Estimates for ideal, clean interfaces

We ran estimated r2SCAN+rVV10 on a film of cubic CoSi(111) on trigonal CaMg2N2(0001) (remark: this method failed a lab check: work of separation) and found that its interface separation energy is 2.53 J/m2. When a film of monoclinic TaTe2(20-1) on β-Ta2N(10-10) is calculated with estimated r2SCAN+rVV10, the interface separation energy is 1.55 J/m2.